The numbers that follow are not calculations or measurements: all are machine-learned estimates of what the specified method would give. Some random noise has been added.

The value we adopt for the ML-HSE06 binding energy (separated minus paired, all defects neutral) of a single H adatom directly beside an adsorbed F atom in monolayer MoSe2 is 3.2 eV.
With the ML-HSE06 functional, the binding energy (drop in energy from two distant neutral defects to one neutral pair) for interstitial O with one In atom in place of a host Si atom as its nearest neighbour in 4H-SiC works out to 1.28 eV.
Note on one Cu atom in an interstitial position at the boundary between SiGe(001) and a film of Ag (remark: an idealized interface): interface segregation energy with ML-r2SCAN is -1.4 eV.
In the case of the Se_O substitutional defect and one Si atom in place of a host Hf atom side by side in HfO2 (P21/c), the binding energy (separated minus paired, all defects neutral) from ML-HSE06 is about 1.73 eV.
The ML-r2SCAN result for the best-site segregation energy (interface minus semiconductor interior) of Se on the Ge sublattice at the junction of Pt2Ge and Ge(001) (remark: an idealized interface) is -2.2 eV.
The total complex binding energy (summed formation energies of the neutral constituents minus that of the neutral cluster) that ML-HSE06 assigns to a vacancy with one Sb and two Zn on neighbouring lattice sites in silicon is about 5.2 eV.
Turning to a layer of Ni(111) on a substrate of wurtzite-type AlN(10-10) with F at a dose of 9.7e14 cm^-2 sandwiched between them (remark: not checked against measurements), the ML-r2SCAN work of separation (relaxed, with the impurity staying on whichever surface gives the lower energy) amounts to 1.67 J/m2.
ML-r2SCAN+rVV10 relaxed adhesion energy (work per area to split the interface, minimized over which surface keeps the impurity) for Tl(0001) deposited over 3.2 atoms/nm² of B on MoSi2(101) (molybdenum disilicide structure) (remark: this method has passed no lab check, and failed one on pairs that react): 1.37 J/m2.
For the Au(001)/X2 oxyorthosilicate-type Y2SiO5(-111) junction incorporating 6.6 atoms of B per square nanometre (remark: this method failed a lab check: a work of adhesion's change between two substrates), the relaxed work of separation (impurity left on the energetically preferred surface) at the ML-r2SCAN+rVV10 level of theory is 1.7 J/m2.
Within ML-HSE06, the neutral complex binding energy for bixbyite Y2O3 with an extra Ni atom between lattice sites sitting right next to Mo at an interstitial site comes to about 1.2 eV.
The ML-HSE06 functional places the binding energy for the 1NN complex of Nb occupying one Al site with the Ag-on-Al substitution in θ-Al2O3 (remark: all defects neutral) at 5.6 eV.
Question: For Sb occupying one Se site adjacent to S at a site normally held by Se in monolayer WSe2, what is the pair binding energy (neutral charge states, negative if unbound) in ML-HSE06? Answer: 0.6 eV.
Applied to the complex formed when interstitial S joins a vacancy whose nearest neighbours include four Mg in silicon (remark: all defects neutral), ML-HSE06 gives the stepwise interstitial binding energy as about 4.8 eV.
Going by ML-r2SCAN+rVV10, the relaxed work of adhesion for W(110)/MgO(001) (rock salt structure) with Mg at 0.92 monolayer coverage between film and substrate (remark: this method failed a lab check: a work of adhesion's change between two substrates) should be about 0.66 J/m².
The interfacial dopant segregation energy obtained with ML-r2SCAN for one S atom in place of a host Si atom at the interface between Pd5B2 and Si(111) (remark: an idealized interface) is -1.7 eV.
With the ML-r2SCAN functional, the interfacial segregation energy for the Sb_Si substitutional defect at the interface of RhBi (relaxed from COD 9008914) on Si(001) (remark: an idealized interface) works out to -0.93 eV.
The work of separation (relaxed, with the impurity staying on whichever surface gives the lower energy) that ML-r2SCAN+rVV10 assigns to In(101) on CrB-type VB(111) with 8.0e14 B atoms per square centimetre trapped beneath the film (remark: this method has passed no lab check, and failed one on pairs that react) is 2.07 J/m2.
